formula; symmetry; case; functional; surface energy [J/m2]
Au₄WS₄; #176; (101̄4) slab; ML-r²SCAN; 0.3
Cr₅Ge₃C; #193; (101̄2) slab; ML-r²SCAN; 1.4
FeNi₄Se₃; #123; (111) slab; ML-r²SCAN; 0.5
Mg2ZnTe3; P42/mmc; (112) surface; ML-r²SCAN+rVV10; 0.4
Th6V3C2N7; P-6m2; (11-26) surface; ML-r²SCAN; 1.6
Ti₂VBi₃; #194; (101̄1) slab; ML-r²SCAN; 0.7
Nb2Co2InSb; P-4m2; (112) surface; ML-r²SCAN; 2.1
Mn₃CuSb₃; #62; (110) slab; ML-r²SCAN; 0.6